Surrogate-model predictions for real and hypothetical materials:

| formula | symmetry | theory | ρ(300 K) [μΩ-cm] |
|---|---|---|---|
| VTa$_2$Te$_3$As | P$\bar{1}$, no. 2 | ML-DFT (r2SCAN) | 164 |
| Ta$_5$SeS | I4mm, no. 107 | ML-DFT (PBEsol) | 32 |
| InAl$_2$Mg | Fm$\bar{3}$m, no. 225 | ML-DFT (r2SCAN) | 5 |
| IrRh$_5$Hf$_4$ | C2/m, no. 12 | ML-PBEsol with spin–orbit coupling | 36 |
| KTaMoReTe3 | P21/m | ML-DFT (r2SCAN) | 193 |
| MoSbS$_4$ | Cmm2, no. 35 | ML-DFT (r2SCAN) | 84 |
| Zn$_3$Mg$_9$La$_3$Si$_9$Ge$_3$O | Pmm2, no. 25 | ML-DFT (r2SCAN) | 45 |
| Sc$_4$Co$_3$B$_3$Os$_2$ | Cmmm, no. 65 | ML-DFT (r2SCAN) | 33 |
| Pd$_2$Se | Cmc2$_1$, no. 36 | ML-DFT (r2SCAN) | 83 |
| Cr32P3N | I4/mmm | ML-DFT (PBEsol) | 100 |
| YCoPt3 | P1 | ML-DFT (r2SCAN) | 39 |
| Ag12O3F7 | Cm | ML-DFT (r2SCAN) | 117 |